Machine-learning estimates, not calculations

1. θ-Al2O3, interstitial Y atoms [+3]: surrogate r2SCAN hopping barrier for long-range diffusion 1.38 eV
2. MgO in Fm-3m, Ba migration by the vacancy mechanism, rock-salt, on Mg's site, paired with a vacancy of Mg, charge -2: ML-predicted HSE06 migration barrier 2.6 eV
3. diamond cubic Si in Fd-3m, Li occupying one Si site and the Al_Si substitutional defect side by side: ML-HSE06 (remark: shallow levels aren't counted) ε(+1/0) above the valence band maximum 0.07 eV
4. β-Ga2O3, N_i [-3]: surrogate HSE06 migration energy 1.48 eV
5. bulk hexagonal BN, interstitial Ge in charge state -2: ML-estimated HSE06 long-range migration barrier 0.66 eV
6. TaN in P-6m2, In_N–V_N pair, WC-type: estimated r2SCAN rate-limiting migration barrier 5.31 eV
7. SnO, W interstitial [+3], tetragonal: surrogate r2SCAN activation energy for migration 1.13 eV
8. crystalline InGaZnO4, with Ga and Zn ordered in rows, Hf_In-Si_O pair: ML-predicted HSE06 (remark: shallow levels aren't counted) location of ε(+3/+1) above the valence band edge 1.58 eV
9. ZnO, Cr interstitial in charge state +1, wurtzite: surrogate r2SCAN hopping barrier for long-range diffusion 0.63 eV
10. monoclinic ZrO2 in P21/c, single C interstitial adjacent to Mn at an interstitial site: ML-HSE06 (remark: shallow levels aren't counted) depth of the +6/+5 level below the CBM 3.51 eV
11. monoclinic HfO2 in P21/c, complex of interstitial F and N at an interstitial site at nearest-neighbour separation: ML-predicted HSE06 (remark: shallow levels aren't counted) transition level below conduction band (0/-2) 2.73 eV
12. alpha-quartz SiO2 in P3221, iron in place of one silicon atom paired with an extra, interstitial copper atom: ML-HSE06 pair binding energy for a Fermi level at the conduction band's bottom -0.22 eV
13. 3C-SiC, one Au atom in place of a host C atom paired with B substituting for Si at nearest-neighbour distance: ML-predicted HSE06 (remark: shallow levels aren't counted) transition level above valence band (-1/-2) 2.04 eV
14. Si3N4 in P63/m, Pt migration by the interstitial mechanism, β-phase, charge +1: surrogate r2SCAN hopping barrier for long-range diffusion 0.47 eV
15. sinoite (Si2N2O), chlorine interstitial beside gallium replacing an oxygen atom: surrogate HSE06 (remark: shallow levels aren't counted) energy of the +3/+2 transition above the valence band top 0.23 eV
16. germanium, complex of indium in place of one germanium atom and an extra, interstitial carbon atom: ML-predicted HSE06 (remark: shallow levels aren't counted) 0/-1 charge-state transition energy above the VBM 0.46 eV
17. tetragonal rutile SnO2, substitutional nitrogen on the oxygen sublattice paired with nitrogen replacing an oxygen atom: estimated HSE06 binding energy of the pair in charge state +3 3.35 eV
18. zinc-blende GaAs in F-43m, single F interstitial and a single Se atom replacing As side by side: surrogate HSE06 neutral-state association energy 1.7 eV
19. bixbyite Sc2O3, interstitial N atom with the Ni_i defect as its nearest neighbour: estimated HSE06 (remark: shallow levels aren't counted) +2/+1 ionization level above the VBM 1.94 eV
20. HfZrO4 in Pc, Al_Zr-F_i pair, an ordered alloy: surrogate HSE06 equilibrium binding energy at the host's own trapped hole's level 0.97 eV
21. zinc-blende CdTe, Mg_Cd substitutional defect and the C_i defect side by side: estimated HSE06 (remark: shallow levels aren't counted) +2/0 level below the conduction band minimum 1.05 eV
22. BeO in P63mc, gallium hopping via vacancies, wurtzite, on Be's site, paired with a vacancy of Be, charge -1: ML-predicted HSE06 rate-limiting migration barrier 2.02 eV
23. rock-salt TiC, Ru_Ti + V_Ti complex: ML-predicted r2SCAN migration barrier 5.01 eV
24. zinc-blende InP in F-43m, nearest-neighbour configuration of Si occupying one P site and an interstitial Co atom: ML-estimated HSE06 Fermi-level-dependent binding energy at mid-gap 0.54 eV
25. bulk 2H-MoS2, complex of a silver atom occupying a molybdenum site and substitutional tungsten on the molybdenum sublattice: ML-estimated HSE06 (remark: shallow levels aren't counted) position of the -1/-2 level above the VBM 0.86 eV
26. zircon, ZrSiO4, C at a site normally held by Si directly beside one Cl atom in an interstitial position: estimated HSE06 (remark: shallow levels aren't counted) transition level below conduction band (-1/-3) 0.37 eV
27. GaSb in F-43m, Ru atom at an interstitial site carrying total charge +2, zinc-blende: ML-estimated HSE06 migration barrier 1.03 eV
28. wurtzite GaN in P63mc, C on Ga's site next to Cu on Ga's site: surrogate HSE06 Fermi-level-dependent binding energy at the valence band's top 0.93 eV
29. fluorite CaF2, complex of nitrogen on the fluorine site and a tellurium atom occupying a fluorine site: ML-HSE06 (remark: shallow levels aren't counted) ε(-2/-3) referenced to the valence band edge 6.16 eV
30. GeO2, As_int, q = -1, rutile: surrogate r2SCAN migration enthalpy 1.01 eV
31. cubic Y2O3 in Ia-3, nearest-neighbor pair of Sb at an Y site and Ga replacing an O atom: ML-predicted HSE06 binding energy (positive if they attract) (Ga_O(+1) + Sb_Y(+2) → Ga_O–Sb_Y(+3)) 1.01 eV
32. cubic diamond (C), B at a C site paired with a Te atom occupying a C site: ML-estimated HSE06 binding energy (positive if they attract) (between neutral defects) 5.16 eV